Rough figures, taken from calculations and perturbed at random.

The approximate r²SCAN value of the transition level ε(0/+1) measured from the VBM for a nearest-neighbor B_Ga–Se_As pair in zinc-blende gallium(III) arsenide (F-43m) (remark: at or just beyond a band edge in HSE06) is 0.62 eV.
Density functional theory with approximate r²SCAN puts the diffusion activation energy Q for Ge migration by the vacancy mechanism in Ni (Fm-3m, fcc, on Ni's site, paired with a vacancy of Ni) at 2.9 eV.
The approximate r2SCAN+rVV10 with HSE06 band edges value of the band offset VBM(CaAgP) − VBM(BaAl2Te4) for hexagonal CaAgP(10-10)/tetragonal BaAl2Te4(100) is 1.61 eV.
The short answer is that the approximate r2SCAN+rVV10 with HSE06 band edges band offset VBM(Ge) − VBM(SiS2) for cubic Ge(100)/orthorhombic SiS2(010) is about 2.61 eV.
Going by approximate r²SCAN, the three-dimensional diffusion barrier (upper limit) for vacancy-assisted diffusion of substitutional N on O sites in zirconium orthosilicate (I41/amd, zircon-type, charge state +1) (remark: In r2SCAN a form with the empty site further from the guest, or the host further rearranged, lies up to 0.5 eV below the lowest compact form; The r2SCAN search in 96 sites also met a path whose top is at only about 1.8 eV) should be about 2.21 eV.
With the approximate HSE06 with spin–orbit coupling functional, the band offset VBM(In0.4375Al0.5625As) − VBM(In0.5Ga0.5As0.3125P0.6875) for the InxAl1−xAs (x = 0.4375)/In0.5Ga0.5As0.3125P0.6875 interface, strained to GaAs (110) works out to about 0.2 eV.
Turning to the InAs1−xSbx (x = 0.9375)/CdxMg1−xTe (x = 0.9375) interface, strained to InSb (110) (remark: a layer has next to no gap), the approximate HSE06 with spin–orbit coupling band offset VBM(InAs0.0625Sb0.9375) − VBM(Cd0.9375Mg0.0625Te) amounts to about 0.8 eV.
The approximate r²SCAN value of the relative energy (Si site in bulk-like Si0.5Ge0.5 vs. main interface site) for substitutional Be on Ge or Si sites at the Si0.5Ge0.5/Ge(001) interface (2D concentration of 1.55×10¹⁴ atoms per cm²) (remark: the alloy is an ordered stand-in) is about 0.43 eV.
We report the approximate r²SCAN three-dimensional diffusion barrier (upper limit) for Zr hopping between interstitial positions in silicon dioxide (P3221, α-quartz, charge state +2, unpaired electrons: 2) as about 1.4 eV.
Approximate HSE06 puts the metastable transition level ε(+7/+8) measured from the VBM for a nearest-neighbor C_O–C_O pair in cubic indium sesquioxide (remark: C_O–C_O(+8) is lower with its parts further apart; C_O–C_O(+8) may not be converged; a level of C_O–C_O may be missing) at 0.56 eV.
[approximate r2SCAN+rVV10 with HSE06 band edges] The band offset VBM(MoSeS) − VBM(PtTeSe) for a PtTeSe/MoSeS heterobilayer (remark: this method failed a lab check: barrier for holes) is -0.72 eV.
The entry for tetragonal PtS(110)/rhombohedral CaPdF6(11-20) records the approximate r2SCAN+rVV10 with HSE06 band edges band offset CBM(PtS) − CBM(CaPdF6) as 0.44 eV.
